Approximate values from a learned model.

Calculations on RaRuF6 (R-3m) with ML-HSE06 yield a predicted band-gap energy of 2.50 eV.
Calculations on Ca3Cd (Cm) with ML-r2SCAN yield a predicted band-gap energy of 0.00 eV.
With ML-r2SCAN, we obtain for the (321) surface of Fe6CoIr (Pm-3) an electron work function of 4.14 eV.
Calculations on a dilute Ga solute in Cu (Fm-3m) with ML-r2SCAN yield a solution energy relative to the elemental solute of -0.45 eV.
Calculations on a two-layer TeSe3 slab with ML-r2SCAN+rVV10 (remark: this method failed a lab check) yield an ideal work of separation of 0.319 J m-2.
With ML-HSE06, we obtain for Mg2MnNbO6 (R3) a predicted band-gap energy of 2.17 eV.
Calculations on the interface of In0.625Al0.0625Ga0.3125P with AlP grown on GaP(001) with ML-HSE06 with spin–orbit coupling (remark: this method failed a lab check) yield a ΔEv (In0.625Al0.0625Ga0.3125P relative to AlP) of 0.79 eV.
With ML-r2SCAN with hybrid band edges, we obtain for the a-Al2Si2O7/InGaAs2 insulator-semiconductor interface (remark: a learned potential made the glass; this method failed a lab check) a ΔEc (Al2Si2O7 minus InGaAs2) of 4.16 eV.